Surrogate-model predictions

ferroelectric orthorhombic HfO2, complex of tungsten on the hafnium site and zirconium on the hafnium site
functional: ML-estimated HSE06
remark: shallow levels aren't counted
transition level above valence band (+2/+1): 2.99 eV

4H-SiC, complex of sulfur on the silicon site and the potassium interstitial
functional: estimated HSE06
remark: shallow levels aren't counted
transition level above valence band (+2/+1): 1.52 eV

zincblende BAs, complex of hafnium on the boron site and antimony on the boron site
functional: estimated HSE06
binding energy (positive if they attract) (Hf_B(+1) + Sb_B(+2) → Hf_B–Sb_B(+3)): -0.83 eV

GaN, complex of magnesium on the gallium site and a nitrogen vacancy
functional: surrogate HSE06
remark: shallow levels aren't counted
transition level below conduction band (+2/0): 2.43 eV